To the reader: each result here is what a machine-learned model estimates the named functional would give, not a calculation or measurement. Some random noise has been added.

Based on ML-predicted HSE06, the pairing energy (isolated defects minus complex) for neutral defects for the Ge–Mo complex (Ge_Si–Mo_i) in silicon-I is estimated at 0.1 eV.
For the Eb (energy cost of separating the pair) for neutral pair from neutral constituents of the S–Cu complex (S(Si)–Cuᵢ) in zinc blende SiGe (compositionally ordered alloy), ML-predicted HSE06 yields 0.5 eV.
The ML-predicted HSE06 functional places the interstitial-to-cluster binding energy for the defect in Ge made by adding interstitial S to a vacancy decorated with three Sn on adjacent substitutional sites (remark: all defects neutral) at 3.1 eV.
Density functional theory with ML-predicted HSE06 puts the neutral-interstitial binding energy for the complex formed when a single Li interstitial joins a vacancy decorated with two Si on adjacent substitutional sites in diamond-cubic germanium (Fd-3m, #227) at 1.58 eV.
The table lists the ML-predicted HSE06 total association energy (energy released when the vacancy and all dopants come together, all species neutral) for the vacancy-dopant cluster Ga4V in diamond cubic Si (No. 227) as 5.28 eV.
